Mo2 Nb5 Ta3 W18 Zn8 in P4/mmm was studied in ML-r2SCAN, where its formation energy per atom equals 0.00 eV atom⁻¹.
Within ML-r2SCAN+rVV10 with HSE06 band edges, monolayer h-BN on In(101) (remark: this method failed a lab check) is found to have an n-type SBH of 2.52 eV.
Within ML-r2SCAN+rVV10, Cs2 Nb1 Rb1 Te4 in P2 (for T = 300 K) is found to have a phonon thermal conductivity of the isotopically pure crystal of 0.240 W/m-K.
amorphous C38Si42H20 at 2.272 g/cm³ was studied in ML-r2SCAN+rVV10 (remark: a learned potential made the glass), where its formation energy per atom equals 0.14 eV atom⁻¹.
Within ML-r2SCAN+rVV10, O7 Si1 Ta2 (100) in P21 (from the bulk band edges) is found to have a VBM depth below vacuum of 8.83 eV.
Within ML-r2SCAN+U and HSE06, K4P2S6·4H2O in P21/c is found to have a static k value of 6.6.
Within ML-r2SCAN, B2 Co2 Dy1 in I4/mmm is found to have a bulk modulus K of 166 GPa.
Within ML-r2SCAN, Cr1 N2 W1 (100) in Cmcm is found to have a vacuum work function of 4.16 eV.
Hf1 Mn1 O12 S2 Se1 in P1 was studied in ML-r2SCAN+U+rVV10, where its electron effective mass m* equals 4.5 mₑ.
Zn2WMoO6 in P21/c was studied in ML-r2SCAN+U, where its electron effective mass m* equals 1.09 mₑ.
Bi3 Li4 Pb1 in I4/mmm was studied in ML-r2SCAN, where its formation energy per atom equals -0.38 eV atom⁻¹.
a P63/mmc Ti(0001) contact to I41/amd HfSiO4(101) was studied in ML-r2SCAN+rVV10 with HSE06 band edges (remark: this method failed a lab check), where its n-type SBH equals 2.37 eV.